Surrogate-model predictions

film of Rb2O(111) on Cs2Se3(110) by estimated r²SCAN+rVV10 → W_sep 0.28 J/m^2
Al2SiO5(101) (andalusite type)/Be(0001) interface by estimated r²SCAN+rVV10 (remark: this method failed a lab check: a work of adhesion's change between two substrates) → W_sep 1.04 J/m^2
R32 Ni3S2(10-11) on Fm-3m ScSb(100) by estimated r²SCAN+rVV10 → W_sep 1.66 J/m^2
film of CuAl2(110) on RuAl(111) by estimated r²SCAN+rVV10 → W_sep 5.13 J/m^2
film of Al(110) on Sc2Te3(001) by estimated r²SCAN+rVV10 (remark: this method failed a lab check: work of separation) → W_sep 0.65 J/m^2
film of YPt3(111) on BaAl2O4(0001) by estimated r²SCAN+rVV10 (remark: this method failed a lab check: work of separation) → W_sep 1.83 J/m^2
film of LaNi2(111) on Ni3B(010) by estimated r²SCAN+rVV10 → W_sep 3.69 J/m^2
film of FeP2(101) on SrN2O6(100) by estimated r²SCAN+rVV10 → W_sep 0.47 J/m^2
film of LaMg(100) on Hf5Ge3(10-10) by estimated r²SCAN+rVV10 → W_sep 2.46 J/m^2
Pa-3 MgSe2(110) on P-3m1 ZrS2(0001) by estimated r²SCAN+rVV10 → W_sep 0.23 J/m^2
film of CoB(210) on BaTe3(001) by estimated r²SCAN+rVV10 (remark: this method failed a lab check: work of separation) → W_sep 1.04 J/m^2
Fm-3m RbI(100) on I-42d SiO2(100) by estimated r²SCAN+rVV10 → W_sep 0.72 J/m^2